distrontium silicide in Pnma, orthorhombic, N substituting for Si by ML-HSE06 (remark: further charges may be stable) -> transition level above valence band (+1/0) 0.61 eV
Pa₃Co₃Sb₄ in I4̄3d, cubic by ML-r²SCAN -> shear modulus 66 GPa
K₀.₅Na₀.₅Ta₀.₂₅Nb₀.₇₅O₃–LaAlₓSc₁₋ₓO₃ (x = 0.25) heterointerface on BiScO₃(001) by an ML model of a dielectric-dependent hybrid with spin–orbit coupling (remark: this method failed a lab check) -> electron barrier from the first layer into the second 3.05 eV
Ti₆SnC₃ in P6₃/mmc, hexagonal, neutral missing C atom, carbon-rich environment by ML-r²SCAN -> formation energy 3.19 eV
SiSe₈S glass by ML-r2SCAN+D3 (remark: a learned potential made the glass) -> formation energy -0.06 eV/atom
BaMg₄Se₅ in C2/m, monoclinic by ML-r2SCAN+rVV10 -> hole mass 0.83 m_e
InP₃ contact on AlSb(001) by ML-r2SCAN with HSE06 band edges (remark: this method failed a lab check) -> electron barrier 0.93 eV
Pd₇PbO₁₆ in Immm, orthorhombic, (123) slab, from the bulk band edges by ML-r²SCAN -> ionization potential 7.17 eV
CsAu(IO3)4 in C2 by ML-r²SCAN -> electron effective mass 7.7 m_e
Cu2Sb on Ge(001) by ML-r²SCAN -> interface energy 0.60 J/m²
GdPaO4 in P4/mmm, (101) surface by ML-r²SCAN -> ionization potential 6.35 eV
Rb₂TeO₂Cl₄ in I4/m, tetragonal by ML-HSE06 -> estimated band gap 3.45 eV
PbPtI₆ in P3̄1c, trigonal by ML-r2SCAN+rVV10 -> estimated band gap 1.17 eV
hafnium tetrabromide in P2/c, monoclinic by ML-HSE06 -> estimated band gap 4.19 eV
tungsten, Ge in dilute solid solution by ML-r²SCAN -> heat of solution from its element 1.20 eV
TlMo₂O₂Br₇ in Pmmn, orthorhombic by ML-r2SCAN+U+rVV10 (remark: without LO-TO splitting) -> highest zone-center phonon 977 cm-1